ML-r²SCAN predicts that hexagonal Nd₃AgSiSe₇ (space group P6₃) has a r2SCAN electronic dielectric constant of 7.8.

ML-r²SCAN predicts that rhombohedral Zr₃B₂N₂ (space group R3m) has a formation enthalpy of -1.5 eV atom⁻¹.

ML-r²SCAN predicts that a dilute Zr impurity in cubic elemental rhodium (Rh) (space group Fm3̄m) has a solution enthalpy referenced to the pure solute element of -2.3 eV.

ML-r²SCAN+rVV10 predicts that monoclinic TlFeO₂(OH)₂ (space group Pc) has a shear modulus G of 37 GPa.

ML-HSE06 with spin–orbit coupling gives the InₓAl₁₋ₓP (x = 0.1875)/In₀.₁₂₅Al₀.₆₈₇₅Ga₀.₁₈₇₅As₀.₄₃₇₅Sb₀.₅₆₂₅ interface, coherently strained to (001)-oriented InP (remark: this method failed a lab check) a valence-band offset (first layer minus the second layer) of -0.8 eV.

ML-r²SCAN gives trigonal Ti₇V₂₀Mo₇WAu (space group P3m1) a plasma energy of 2.5 eV.

ML-r²SCAN+rVV10 predicts that amorphous B oxynitride with 6% N (remark: a learned potential made the glass) has an energy of formation of -2.4 eV atom⁻¹.

ML-HSE predicts that Mg on Sc's site in ScInS2 (space group R3m) (remark: further charges may be stable) has a (0/−) defect level above the top of the valence band of 0.0 eV.

ML-r²SCAN with HSE06 band edges gives interstitial La in La3InO6 (space group R-3) (remark: further charges may be stable) a (0/−) defect level above the top of the valence band of 4.1 eV.

ML-r²SCAN+rVV10 with HSE06 band edges gives F-43m ZnTe(110) on P-421m BaSe3(001) a valence-band offset (film minus the substrate) of 1.1 eV.

ML-HSE gives monoclinic BaSr₂Ga₆P₆ (space group P2₁) an estimated energy band gap of 1.2 eV.

ML-r²SCAN, quasi-harmonic to first order predicts that triclinic Cs₇AgHg₇Sb₇As₂ (space group P1̄) has a direction-averaged linear expansion coefficient α_L(300 K) computed with the r2SCAN functional of 26 ppm/K.

ML-HSE gives triclinic Fe₂AlMoO₆ (space group P1̄) an ion-clamped dielectric constant of 5.3.

ML-r²SCAN gives orthorhombic CdAl₃Sb₃Te (space group Pmm2) a bulk modulus B of 51 GPa.

ML-r²SCAN+rVV10 gives trigonal arsenic(III) oxychloride (AsOCl) (space group P3c1) an estimated energy band gap of 3.7 eV.

ML-r²SCAN predicts that TiMnIr2 (space group Fm-3m) has a bulk modulus B of 239 GPa.

ML-r²SCAN+rVV10 with HSE06 band edges predicts that the interface between Fe(110) and Zr-terminated SrZrO₃(101) has an n-type Schottky barrier of 1.8 eV.

ML-r²SCAN+rVV10 predicts that Pm-3m LaCd(110) on P42/mnm SnO2(100) (remark: this method failed a lab check) has an interfacial work of separation of 3.1 J/m2.

ML-r²SCAN+rVV10 predicts that a film of cubic CsBr(110) on tetragonal ZrO₂(100), lattice match 3 (remark: this method failed a lab check) has an interfacial work of separation of 0.6 J/m2.

ML-r²SCAN+rVV10 predicts that bilayer Td-NbTe2 (remark: this method failed a lab check) has a work of adhesion of 0.45 J/m2.

ML-HSE predicts that CaAl2SiO6 (space group C2/m) (remark: without LO-TO splitting) has a highest Γ-point phonon frequency of 985 cm^-1.

ML-r²SCAN with HSE06 band edges gives a film of CuAl₂ on β-Ga₂O₃(2̄01) (remark: this method failed a lab check) an n-type Schottky barrier of -0.4 eV.

ML-r²SCAN gives a dilute Ca impurity in fcc aluminium a solution enthalpy referenced to the pure solute element of 0.3 eV.

ML-r²SCAN+rVV10 with HSE06 band edges predicts that cubic MgAu(111) deposited on hexagonal Si₃N₄(101̄0) (remark: this method failed a lab check) has an n-type Schottky barrier of 3.6 eV.